AgScTe2 [R-3m], (10-11) surface by ML-r2SCAN -> surface energy γ 0.34 J/m^2